Task: estimate the ML-r2SCAN result for Al2O3 with a crystalline Re3HfC4 overlayer, with 4.5 O/nm² at the interface (remark: a learned potential made the glass; this method failed a lab check).
Answer: Φm,eff 4.34 eV

Task: estimate the ML model of a dielectric-dependent hybrid + SOC result for the LaScS3/NaNbO3 interface (substrate: AgTaO3(001)) (remark: this method failed a lab check).
Answer: VBM of LaScS3 relative to NaNbO3 0.17 eV

Q: What does ML-r2SCAN give for ZrO2 with a Ru3Sb overlayer, with 7 O/nm² at the interface (remark: a learned potential made the glass; this method failed a lab check)?
A: The Φm,eff is 5.24 eV.

Task: estimate the ML-r²SCAN+rVV10 result for LaNi2(111) [Fd-3m] on a PrMg2(111) [Fd-3m] substrate (remark: this method failed a lab check).
Answer: ideal work of separation (W_sep) 2.11 J/m²

Task: estimate the ML-r2SCAN result for trigonal Ca3HfAs2F4 [P-3m1, #164].
Answer: predicted electronic band gap 0.42 eV

Task: estimate the ML-r²SCAN+U result for the monoclinic Sr2MgSiO5 (11-1) surface [C2/m, #12] (from the bulk band edges).
Answer: ionization potential 4.51 eV

Q: What does ML-r2SCAN give for a neutral N vacancy in ScTcN2 [P4/nmm] (N-rich)?
A: The defect formation energy is 1.38 eV.

Q: What does ML-r2SCAN give for orthorhombic barium hexafluorohafnate (BaHfF6) [Cmme, #67]?
A: The effective mass of electrons is 6.0 m₀.

Q: What does ML-r²SCAN+rVV10 with HSE06 band edges give for TaC(100) [Fm-3m]/BN(100) [F-43m] (remark: this method failed a lab check)?
A: The electron barrier height is 3.28 eV.

Task: estimate the ML-r2SCAN result for amorphous La70Al19Zr11 oxide (remark: a learned potential made the glass).
Answer: εs 23.2

Q: What does ML-HSE06 give for a (100)-oriented surface of tetragonal copper iron indium telluride (Cu4FeIn3Te8) [P-4, #81] (from the bulk band edges)?
A: The ionization potential is 5.28 eV.

Task: estimate the ML-r2SCAN result for monoclinic CsInSb2As2 [C2, #5].
Answer: shear modulus μ 10.1 GPa